Output of a DFT surrogate for materials that may not exist:

At the ML-r2SCAN+U level, the V_{O}[0] defect in NaGdTi2O6 (Pmc2_1, no. 26) (O-rich regime) shows a defect formation energy of 5.78 eV. At the ML-DFT-r2SCAN level, a neutral Mg vacancy in MgBaO2 (Pmc21) (Mg-rich) shows a defect formation energy of 7.69 eV. According to ML-r2SCAN+rVV10, the V_{Se}[0] defect in BaMgSe (P4/nmm, no. 129) (Se-rich regime) has a defect formation energy of 4.55 eV. At the ML-DFT-r2SCAN level, the V_{Fe}[0] defect in MgFe4B4 (P4_2/n, no. 86) (Fe-rich regime) shows a defect formation energy of 2.24 eV. According to ML-DFT-r2SCAN, the V_{Sr}[0] defect in SrMg2O3 (P4_2/mnm, no. 136) (Sr-rich regime) has a defect formation energy of 8.13 eV. According to ML-DFT-r2SCAN, the V_{Ag}[0] defect in Ag2Au7 (P-31m, no. 162) (Ag-rich regime) has a defect formation energy of 0.62 eV. At the ML-r2SCAN+rVV10 level, a neutral S vacancy in Na2PaPuS4 (P2/m) (S-rich) shows a defect formation energy of 4.80 eV. According to ML-DFT-r2SCAN, the V_{O}[0] defect in CaGeO3 (R-3, no. 148) (O-rich regime) has a defect formation energy of 5.12 eV. At the ML-DFT-r2SCAN level, a neutral Ba vacancy in BaLaAg10 (Pmmm) (Ba-rich) shows a defect formation energy of 2.63 eV. According to ML-DFT-r2SCAN, the V_{N}[0] defect in CdHf6N4 (Cmcm, no. 63) (N-rich regime) has a defect formation energy of 3.58 eV. At the ML-DFT-HSE06 level, the V_{O}[0] defect in Li2MgSiO4 (Pc, no. 7) (O-rich regime) shows a defect formation energy of 6.21 eV. According to ML-DFT-r2SCAN, the V_{Ba}[0] defect in BaC6 (P6_3/mmc, no. 194) (Ba-rich regime) has a defect formation energy of 1.84 eV. At the ML-DFT-r2SCAN level, a neutral Ag vacancy in Sc13Ag2 (P-1) (Ag-rich) shows a defect formation energy of 1.70 eV. At the ML-DFT-r2SCAN level, the V_{Si}[0] defect in SiTeS (P2_1/c, no. 14) (Si-rich regime) shows a defect formation energy of 2.48 eV. According to ML-DFT-r2SCAN, the V_{Sc}[0] defect in Sc3Ti4N8 (I4/mmm, no. 139) (Sc-rich regime) has a defect formation energy of 6.31 eV. According to ML-DFT-r2SCAN, the V_{C}[0] defect in Sc2C (P-3m1, no. 164) (C-rich regime) has a defect formation energy of 1.80 eV. According to ML-DFT-r2SCAN, the V_{Si}[0] defect in Zr4PdSi (P4/mcc, no. 124) (Si-rich regime) has a defect formation energy of 3.11 eV. At the ML-DFT-r2SCAN level, a neutral C vacancy in C35H4 (P-1) (C-rich) shows a defect formation energy of 3.36 eV. At the ML-DFT-r2SCAN level, the V_{Au}[0] defect in Sn8PdPt24Au3 (P4/nmm, no. 129) (Au-rich regime) shows a defect formation energy of 0.45 eV. At the ML-DFT-r2SCAN level, the V_{N}[0] defect in ordered Sc2Ge0.5Si0.5N (P-6m2, no. 187) (N-rich regime) shows a defect formation energy of 5.06 eV. According to ML-DFT-r2SCAN, the V_{Pd}[0] defect in Sc3Cr3Pd (Fd-3m, no. 227) (Pd-rich regime) has a defect formation energy of 2.84 eV. At the ML-DFT-r2SCAN level, the V_{Ga}[0] defect in CaCu3Ga4 (P4/mmm, no. 123) (Ga-rich regime) shows a defect formation energy of 1.16 eV. At the ML-DFT-r2SCAN level, a neutral Ni vacancy in Cs12Ni5BiAuNb5Te20Se4 (C2) (Ni-rich) shows a defect formation energy of 0.81 eV. According to ML-r2SCAN+rVV10, a neutral O vacancy in Mg2HgZn2O5 (C2) (O-rich) has a defect formation energy of 2.59 eV. According to ML-DFT-r2SCAN, the V_{Te}[0] defect in Sr3MoTe5 (P6_3/mcm, no. 193) (Te-rich regime) has a defect formation energy of 1.79 eV. At the ML-DFT-r2SCAN level, the V_{O}[0] defect in cubic Nd2O3 (O-rich regime) shows a defect formation energy of 6.72 eV. At the ML-DFT-r2SCAN level, the V_{Al}[0] defect in Mg3Ag2Al (Fd-3m, no. 227) (Al-rich regime) shows a defect formation energy of 1.40 eV. According to ML-r2SCAN+rVV10, a neutral Ga vacancy in GaGeTe (R-3m) (Ga-rich) has a defect formation energy of 1.77 eV. At the ML-DFT-r2SCAN level, the V_{Ni}[0] defect in Ni6ZrO8 (Fm-3m, no. 225) (Ni-rich regime) shows a defect formation energy of 3.42 eV. According to ML-DFT-r2SCAN, the V_{Y}[0] defect in YCo2In (Pmma, no. 51) (Y-rich regime) has a defect formation energy of 2.57 eV. At the ML-r2SCAN+rVV10 level, the V_{Se}[0] defect in TbScSe3 (Pnma, no. 62) (Se-rich regime) shows a defect formation energy of 3.82 eV. According to ML-DFT-r2SCAN, the V_{Hf}[0] defect in Hf (P6/mmm, no. 191) (Hf-rich regime) has a defect formation energy of 2.63 eV.